Within ML-r2SCAN+rVV10, a-La9Ge11Se80 (at.%) (remark: a learned potential made the glass) is found to have a formation energy of -0.28 eV/atom.

Within ML-r2SCAN+rVV10, a-La50H40O10 (mass density 1.826 g cm⁻³) (remark: a learned potential made the glass) is found to have a formation energy of -1.10 eV/atom.